1. Mg-Ag-Cu compound MgAgCu (No. 63): ML-r²SCAN predicted band gap 0.00 eV
2. La2Sc2SnC (Immm): ML-r²SCAN plasma frequency 2.28 eV
3. Rb3SiSe3 (C2/m), (001) surface: ML-r²SCAN ionization potential 3.31 eV
4. vanadium palladium copper phosphide VPdCuP$_2$ (No. 31): ML-r²SCAN (remark: without LO-TO splitting) highest zone-center phonon frequency 415 cm⁻¹
5. Ag(111) on top of BeAl$_2$O$_4$(101): ML-r²SCAN+rVV10 with HSE06 band edges electron barrier 4.83 eV
6. CrPS$_3$ (No. 11), (301)-oriented surface, from the bulk band edges: ML-r²SCAN+rVV10 ionization potential 5.61 eV
7. strontium zirconium oxide SrZr$_5$O$_{11}$ (No. 14): ML-r²SCAN mean lattice thermal conductivity with one isotope of each element at 300 K by the Boltzmann equation in r2SCAN 4.6 W/(m K)
8. Mg-Ti-Cr-Ir compound Mg$_{16}$Ti$_7$CrIr$_{24}$ (No. 164), (0001)-oriented surface: ML-r²SCAN work function 4.26 eV